ML-r²SCAN+rVV10 predicts that InP2Tl (1 1 0) (space group I-42d, tetragonal) has an ionization potential (IP) of 5.22 eV.

ML-DFT-r2SCAN predicts that Ca4Ge2O12SiTi (0001) (space group P312, trigonal) has an ionization potential (IP) of 4.73 eV.